Output of a DFT surrogate for materials that may not exist

With ML-r2SCAN+rVV10, we obtain for a-Si–B–Ga–O–N (26.2 at.% Si, 10.3 at.% B, 3.2 at.% Ga, 35.6 at.% O and 24.7 at.% N) (remark: a learned potential made the glass) an average bond length of 1.643 Å.
Calculations on a-Si–Sc–O–N (34.88 at.% Si, 0.35 at.% Sc, 53.76 at.% O and 11.01 at.% N) with ML-r2SCAN+rVV10 (remark: a learned potential made the glass) yield an average bond length of 1.649 Å.
With ML-r2SCAN+rVV10, we obtain for a-Hf–La–O–N (27.5 at.% Hf, 12.9 at.% La, 29.8 at.% O and 29.8 at.% N) (remark: a learned potential made the glass) an average bond length of 2.267 Å.
With ML-r2SCAN+rVV10, we obtain for amorphous La72Mg13Zr9Al6 oxynitride with 11% N (remark: a learned potential made the glass) an average bond length of 2.368 Å.